Surrogate-model predictions

crystal	method	remark	work of separation [J m⁻²]
R-3c PrAlO3(01-12) on a P4/nmm WO3(001) substrate	ML-predicted r²SCAN+rVV10	-	1.84
Pm-3m Ni3Si(100) on a R-3c Al2O3(0001) substrate	ML-predicted r²SCAN+rVV10	this method failed a lab check: work of separation	1.78
Pm-3m TiRe(110) on a P63/mmc Ta4AlC3(0001) substrate	ML-predicted r²SCAN+rVV10	-	5.64
Im-3m Nb(110) on a P-3m1 MgBr2(0001) substrate	ML-predicted r²SCAN+rVV10	this method failed a lab check: work of separation	0.31
Fm-3m PrH2(111) on an I-42d MgSiAs2(110) substrate	ML-predicted r²SCAN+rVV10	this method failed a lab check: work of separation	1.27
Cd(0001)/Al2SiO5(001) interface	ML-predicted r²SCAN+rVV10	this method failed a lab check: a work of adhesion's change between two substrates	0.52
Pm-3m MgAg(110) on Fm-3m LaSe(100)	ML-predicted r²SCAN+rVV10	-	1.04
Pm-3n Nb3Pt(110) on a Fd-3m ZrMo2(100) substrate	ML-predicted r²SCAN+rVV10	-	4.66
I4/mmm La2BiO2(101) on a P4/mmm FePd(101) substrate	ML-predicted r²SCAN+rVV10	-	1.81
Pm-3m YAg(110) on Pm-3m LaAlO3(110)	ML-predicted r²SCAN+rVV10	this method failed a lab check: work of separation	2.24
Pnma NiSi(011) on a Pmn21 Cu2CdGeS4(110) substrate	ML-predicted r²SCAN+rVV10	this method failed a lab check: work of separation	1.18
P4/nmm SrHCl(001) on a Fd-3m Ge(111) substrate	ML-predicted r²SCAN+rVV10	-	0.31
I4/mcm KN3(112) on a Pbca PdSe2(001) substrate	ML-predicted r²SCAN+rVV10	-	0.31
P6/mmm TiB2(0001) on a Pnma YAlO3(110) substrate	ML-predicted r²SCAN+rVV10	this method failed a lab check: work of separation	2.6
P63/mmc Ru(10-10) on Cmcm YGe(010)	ML-predicted r²SCAN+rVV10	-	4.1
R-3c Zr3O(11-23) on Fm-3m Ag(111)	ML-predicted r²SCAN+rVV10	-	2.73
P4/mmm BaNb7O9(001) on Pm-3m CsBr(100)	ML-predicted r²SCAN+rVV10	this method failed a lab check: work of separation	0.57
R-3m KNdS2(0001) on a P-3m1 Ac2O3(0001) substrate	ML-predicted r²SCAN+rVV10	-	0.3
Fm-3m Co(110) on I4/mmm Pt2Si(101)	ML-predicted r²SCAN+rVV10	-	3.79
Pm-3m ScPt(110) on a R-3c LaCuO3(10-14) substrate	ML-predicted r²SCAN+rVV10	-	4.35
Fm-3m LaN(100) on a Cmc21 Ca3Ti2O7(100) substrate	ML-predicted r²SCAN+rVV10	-	1.97
C2/c Ba2ZnO3(001) on a Pnma LaYO3(100) substrate	ML-predicted r²SCAN+rVV10	-	1.37
Pm-3m PrCd(110) on a P-43m Cu3VS4(110) substrate	ML-predicted r²SCAN+rVV10	this method failed a lab check: work of separation	1.88
Pnnm PtGe2(101) on a Fm-3m KCl(110) substrate	ML-predicted r²SCAN+rVV10	this method failed a lab check: work of separation	0.4